Surrogate-model predictions

{"compound": "R-3m Bi (01-12)/Cmcm BaPd (010)", "method": "ML-estimated r²SCAN+rVV10", "work of separation [J/m²]": 1.22}
{"compound": "Cmmm Ta5B6 (111)/P63/mmc Re (10-10)", "method": "ML-estimated r²SCAN+rVV10", "work of separation [J/m²]": 5.02}
{"compound": "Pm-3m Ni3Si (110)/I-43d Sc4C3 (110)", "method": "ML-estimated r²SCAN+rVV10", "remark": "this method failed a lab check: work of separation", "work of separation [J/m²]": 3.89}
{"compound": "Mg (0001) on W2C (101) (ζ-Fe2N type)", "method": "ML-estimated r²SCAN+rVV10", "remark": "this method has passed no lab check, and failed one on pairs that react", "work of separation [J/m²]": 2.66}
{"compound": "La (111) on Si3N4 (10−10) (α-silicon nitride structure)", "method": "ML-estimated r²SCAN+rVV10", "remark": "this method failed its lab check", "work of separation [J/m²]": 3.4}
{"compound": "Pm-3m Ba3SnO (100)/R-3m LiCoO2 (10-14)", "method": "ML-estimated r²SCAN+rVV10", "remark": "this method failed a lab check: work of separation", "work of separation [J/m²]": 1.48}
{"compound": "I-42m Cu2CdSiTe4 (001)/P4/nmm LaOCl (001)", "method": "ML-estimated r²SCAN+rVV10", "work of separation [J/m²]": 0.21}
{"compound": "P63/mmc Sr (10-10)/Pm-3m LiTl (110)", "method": "ML-estimated r²SCAN+rVV10", "work of separation [J/m²]": 1.09}
{"compound": "I4/mcm Ta2Ni (101)/Pm-3m NdCd (100)", "method": "ML-estimated r²SCAN+rVV10", "work of separation [J/m²]": 3.58}
{"compound": "Pnma ZrGe (010)/P-3m1 Tm2O2S (01-11)", "method": "ML-estimated r²SCAN+rVV10", "remark": "this method failed a lab check: work of separation", "work of separation [J/m²]": 1.54}
{"compound": "P-62m CaP (10-10)/Fm-3m NaCl (100)", "method": "ML-estimated r²SCAN+rVV10", "work of separation [J/m²]": 0.56}
{"compound": "P63/mmc Ti2AlN (0001)/I-42m Cu2CdSnTe4 (001)", "method": "ML-estimated r²SCAN+rVV10", "remark": "this method failed a lab check: work of separation", "work of separation [J/m²]": 2.66}
{"compound": "R-3m RbTmO2 (0001)/Cmcm CsCuO (010)", "method": "ML-estimated r²SCAN+rVV10", "work of separation [J/m²]": 0.63}
{"compound": "Cmcm TiSi2 (021)/I-42d CuAlSe2 (101)", "method": "ML-estimated r²SCAN+rVV10", "remark": "this method failed a lab check: work of separation", "work of separation [J/m²]": 0.97}
{"compound": "P63/mmc Ru (0001)/P3221 SiO2 (01-11)", "method": "ML-estimated r²SCAN+rVV10", "remark": "this method failed a lab check: work of separation", "work of separation [J/m²]": 1.94}
{"compound": "I-4 ZnIn2Se4 (100)/Pm-3m SrTiO3 (100)", "method": "ML-estimated r²SCAN+rVV10", "work of separation [J/m²]": 0.3}